## Ga7InAl2Se13 (R32), at 300 K
ML-r2SCAN results
median MFP of heat-carrying phonons: 46 nm